At the ML-r2SCAN+rVV10 with HSE06 band edges level, P4/nmm SnO(001) on P31c Ge3N4(10-10) shows a valence band offset (SnO relative to Ge3N4) of 1.5 eV. At the ML-r2SCAN+rVV10 with HSE06 band edges level, P212121 Ag2GeO3(011) on P3221 SiO2(01-11) shows a valence band offset (Ag2GeO3 relative to SiO2) of 2.6 eV. According to ML-r2SCAN+rVV10 with HSE06 band edges, the cubic BeS(111)B/cubic InP(111)B interface has a valence band offset (BeS relative to InP) of -1.3 eV. At the ML-r2SCAN+rVV10 with HSE06 band edges level, R-3c NdAlO3(01-12) on C2/c Y2MoO6(100) (remark: 4f levels left out) shows a valence band offset (NdAlO3 relative to Y2MoO6) of 0.5 eV. According to ML-r2SCAN+rVV10 with HSE06 band edges, the defect chalcopyrite ZnIn2Se4(100)/tetragonal Bi2OS2(001) interface has a valence band offset (ZnIn2Se4 relative to Bi2OS2) of -1.0 eV. According to ML-r2SCAN+rVV10 with HSE06 band edges, the hexagonal WS2(0001)/cubic BaS(100) interface has a valence band offset (WS2 relative to BaS) of -0.1 eV. At the ML-r2SCAN+rVV10 with HSE06 band edges level, the InSe(0001) (P63/mmc)/perovskite LaLuO3(111) interface shows a valence band offset (InSe relative to LaLuO3) of 0.1 eV. According to ML-r2SCAN+rVV10 with HSE06 band edges, the tetragonal BaS3(100)/hexagonal ZnO(11-20) interface has a valence band offset (BaS3 relative to ZnO) of 1.2 eV. At the ML-r2SCAN+rVV10 with HSE06 band edges level, the cubic CdSe(110)/rhombohedral CsGeI3(11-20) interface shows a valence band offset (CdSe relative to CsGeI3) of -0.6 eV. According to ML-r2SCAN+rVV10 with HSE06 band edges, Fm-3m CaF2(110) on Fm-3m HfO2(110) has a valence band offset (CaF2 relative to HfO2) of -3.3 eV. According to ML-r2SCAN+rVV10 with HSE06 band edges, the tetragonal ZrO2(100)/tetragonal SrWO4(001) interface has a valence band offset (ZrO2 relative to SrWO4) of 1.1 eV. At the ML-r2SCAN+rVV10 with HSE06 band edges level, the rhombohedral BaTiF6(11-20)/α-CdP2(110) interface shows a valence band offset (BaTiF6 relative to CdP2) of -5.7 eV.